Machine-learning estimates for materials that may not exist (not first-principles results)

Within ML-r2SCAN+rVV10, WS2 monolayer contacted by graphite is found to have an unrelaxed work of separation W_sep of 0.3 J m⁻².